crystal, space group, case, functional, remark, result
CdZnBe2Te4, I-4, interstitial H, "an ML model of the study of a defect (r2SCAN+rVV10, against HSE06's band edges)", further charges may be stable, defect formation energy at mid-gap under the most favorable growth conditions 1.71 eV
AsInS4, I-4, "magnesium at the indium position, optimal growth conditions for forming the defect", ML-r2SCAN+rVV10 with HSE06 band edges, further charges may be stable, formation energy for EF in the middle of the band gap 0.51 eV
Bi2Br2NbO7Y, C2, "bromine antisite on the bismuth site, optimal growth conditions for forming the defect", ML-r2SCAN with HSE06 band edges, further charges may be stable, formation energy for EF in the middle of the band gap 2.04 eV
BaCa5Se6, C2/m, "native barium interstitial, optimal growth conditions for forming the defect", ML-r2SCAN+rVV10 with HSE06 band edges, further charges may be stable, formation energy for EF in the middle of the band gap 3.59 eV
Y2Ag2O2TeSe, P4mm, "P on Se's site, in the growth that favours it most", ML-r2SCAN with HSE06 band edges, further charges may be stable, formation energy for EF in the middle of the band gap 1.72 eV
zirconium orthosilicate (ZrSiO4), I41/a, "nitrogen at the oxygen position, optimal growth conditions for forming the defect", ML-r2SCAN with HSE06 band edges, further charges may be stable, formation energy for EF in the middle of the band gap 1.78 eV
PbUO4, Pbcm, "Fe on U's site, in the growth that favours it most", ML-r2SCAN with HSE06 band edges, further charges may be stable, formation energy for EF in the middle of the band gap 1.83 eV
MgSe3Zn2, Cc, "native zinc interstitial, optimal growth conditions for forming the defect", ML-r2SCAN with HSE06 band edges, further charges may be stable, formation energy for EF in the middle of the band gap 1.60 eV
Cu2ZnSnSe4, I-4, "Fe on Sn's site, in the growth that favours it most", ML-r2SCAN with HSE06 band edges, further charges may be stable, formation energy for EF in the middle of the band gap 0.60 eV
O3SbSc, Pnma, "native oxygen interstitial, optimal growth conditions for forming the defect", ML-r2SCAN+rVV10 with HSE06 band edges, further charges may be stable, formation energy for EF in the middle of the band gap 0.78 eV
aluminum thiophosphate (AlPS4), Ibca, "native sulfur interstitial, optimal growth conditions for forming the defect", ML-r2SCAN+rVV10 with HSE06 band edges, further charges may be stable, formation energy for EF in the middle of the band gap 0.74 eV
AgCa2InTe4, I-42m, "silver antisite on the calcium site, optimal growth conditions for forming the defect", ML-r2SCAN+rVV10 with HSE06 band edges, further charges may be stable, formation energy for EF in the middle of the band gap 0.20 eV
Ag2CuPS4, I-4, chlorine interstitial defect, "an ML model of the study of a defect (r2SCAN, against HSE06's band edges)", further charges may be stable, defect formation energy at mid-gap under the most favorable growth conditions 2.09 eV
O2SiSr, P21/c, "native oxygen interstitial, optimal growth conditions for forming the defect", ML-r2SCAN with HSE06 band edges, further charges may be stable, formation energy for EF in the middle of the band gap 1.06 eV
FeP4Si6, P1, "phosphorus-site vacancy, optimal growth conditions for forming the defect", ML-r2SCAN with HSE06 band edges, further charges may be stable, formation energy for EF in the middle of the band gap 2.53 eV
YZnPO, P4/nmm, "Se on P's site, in the growth that favours it most", ML-r2SCAN with HSE06 band edges, further charges may be stable, formation energy for EF in the middle of the band gap 0.69 eV
CdHf(BO3)2, R-3, "interstitial Mg, in the growth that favours it most", ML-r2SCAN with HSE06 band edges, further charges may be stable, formation energy for EF in the middle of the band gap 2.21 eV
Ag2Ga2SeS3, C2, Si on Ga's site, "an ML model of the study of a defect (r2SCAN, against HSE06's band edges)", further charges may be stable, defect formation energy at mid-gap under the most favorable growth conditions 0.41 eV
Li3Cd2SbO6, C2/m, "O vacancy, in the growth that favours it most", ML-r2SCAN with HSE06 band edges, further charges may be stable, formation energy for EF in the middle of the band gap 0.66 eV
ErKO2, R-3m, "erbium antisite on the potassium site, optimal growth conditions for forming the defect", ML-r2SCAN with HSE06 band edges, further charges may be stable, formation energy for EF in the middle of the band gap 0.49 eV
As2Mg2Sr, P-3m1, "strontium antisite on the magnesium site, optimal growth conditions for forming the defect", ML-r2SCAN+rVV10 with HSE06 band edges, further charges may be stable, formation energy for EF in the middle of the band gap 1.05 eV
Ag3Cu3P2S8, P1, ruthenium interstitial defect, "an ML model of the study of a defect (r2SCAN, against HSE06's band edges)", further charges may be stable, defect formation energy at mid-gap under the most favorable growth conditions 3.39 eV
ClErMoO4, C2/m, "erbium-site vacancy, optimal growth conditions for forming the defect", ML-r2SCAN with HSE06 band edges, further charges may be stable, formation energy for EF in the middle of the band gap 4.83 eV
RbInS3, P2, "Cl on S's site, in the growth that favours it most", ML-r2SCAN with HSE06 band edges, further charges may be stable, formation energy for EF in the middle of the band gap 1.05 eV